Surrogate-model predictions

We ran surrogate r2SCAN+rVV10 on a film of fcc Cu(100) on tetragonal MgF$_{2}$(110) (remark: this method failed a lab check: work of separation) and found that its work of separation is 0.6 J/m².
We ran surrogate r2SCAN+rVV10 on Cmcm CaTi2O4(001) on P42/mnm CrO2(110) and found that its work of separation is 2.63 J/m².
We ran surrogate r2SCAN+rVV10 on a film of trigonal Ti$_{2}$O(10$\bar{1}$0) on CrB-type TaB(001) and found that its work of separation is 5.09 J/m².
We ran surrogate r2SCAN+rVV10 on a film of cubic YPt$_{3}$(100) on cubic SrTiO$_{3}$(100) (remark: this method failed a lab check: work of separation) and found that its work of separation is 2.81 J/m².
When a film of orthorhombic BaPd(010) on cubic YH$_{2}$(111) is calculated with surrogate r2SCAN+rVV10, the work of separation is 0.67 J/m².
When a film of cubic V$_{3}$Si(100) on zinc-blende BeTe(110) is calculated with surrogate r2SCAN+rVV10 (remark: this method failed a lab check: work of separation), the work of separation is 1.58 J/m².
When a film of hexagonal Ru(10$\bar{1}$0) on rhombohedral MoS$_{2}$(0001) is calculated with surrogate r2SCAN+rVV10 (remark: this method failed a lab check: work of separation), the work of separation is 1.73 J/m².
We ran surrogate r2SCAN+rVV10 on a film of cubic CoSi$_{2}$(110) on cubic RuAl(100) and found that its work of separation is 5.41 J/m².
When I-42d ZnGeAs2(110) on Fm-3m Na2O(110) is calculated with surrogate r2SCAN+rVV10, the work of separation is 1.35 J/m².
When Fm-3m TiN(100) on P4/nmm NdOBr(001) is calculated with surrogate r2SCAN+rVV10 (remark: this method failed a lab check: work of separation), the work of separation is 0.46 J/m².
When Im-3m V(111) on Fm-3m Co2MnSn(100) is calculated with surrogate r2SCAN+rVV10, the work of separation is 5.32 J/m².
We ran surrogate r2SCAN+rVV10 on a film of cubic Ta$_{3}$Al$_{2}$C(100) on tetragonal Nb$_{5}$Se$_{4}$(100) and found that its work of separation is 1.68 J/m².
When P63/mmc AuSn(10-11) on Fm-3m NaF(100) is calculated with surrogate r2SCAN+rVV10 (remark: this method failed a lab check: work of separation), the work of separation is 0.37 J/m².
We ran surrogate r2SCAN+rVV10 on a film of trigonal HfTe$_{2}$(0001) on tetragonal TaAs(103) and found that its work of separation is 0.39 J/m².
We ran surrogate r2SCAN+rVV10 on a film of hexagonal GaS(0001) on tetragonal Ag$_{2}$BaGeS$_{4}$(110) and found that its work of separation is 0.35 J/m².
When a film of cubic Ge(110) on tetragonal BaCu$_{2}$O$_{2}$(100) is calculated with surrogate r2SCAN+rVV10, the work of separation is 1.01 J/m².